Estimated by a model fitted to DFT

{"formula": "MoS2", "sg": "#194", "case": "interstitial vanadium diffusion, bulk 2H, charge state +1", "xc": "ML-DFT-r2SCAN", "migration barrier [eV]": 1.1}
{"formula": "MgO", "sg": "#225", "case": "interstitial As (As_i) diffusion, rock-salt, charge state +1", "xc": "ML-predicted DFT-r2SCAN", "migration barrier [eV]": 0.88}
{"formula": "Si2N2O", "sg": "#36", "case": "interstitial P (P_i) diffusion, orthorhombic, charge state +5", "xc": "ML-DFT-r2SCAN", "migration barrier [eV]": 2.17}
{"formula": "Sc2O3", "sg": "#206", "case": "diffusion of the Y_Sc-V_Sc complex, bixbyite, charge state -3", "xc": "ML-DFT-r2SCAN", "migration barrier [eV]": 2.84}
{"formula": "Si", "sg": "#227", "case": "interstitial Au (Au_i) diffusion, diamond-cubic, charge state 0", "xc": "ML-predicted DFT-r2SCAN", "migration barrier [eV]": 0.3}
{"formula": "AlAs", "sg": "#216", "case": "interstitial Pd (Pd_i) diffusion, zinc-blende, charge state 0", "xc": "estimated DFT-r2SCAN", "migration barrier [eV]": 0.44}
{"formula": "Ga2O3", "sg": "#12", "case": "interstitial Ni (Ni_i) diffusion, β-phase, charge state 0", "xc": "surrogate DFT-r2SCAN", "migration barrier [eV]": 0.33}
{"formula": "SiC", "sg": "#186", "case": "interstitial Ru (Ru_i) diffusion, 4H, charge state +1", "xc": "estimated DFT-r2SCAN", "migration barrier [eV]": 2.32}